# Estimates from a network trained on simulations for materials that may not exist (not first-principles results)

Calculations on Hf3TaB8 in I4/m with ML-DFT-r2SCAN yield a maximum Drude plasma frequency of 6.02 eV. With ML-DFT-r2SCAN, we obtain for W2PtSi3 in P4mm a maximum Drude plasma frequency of 3.43 eV.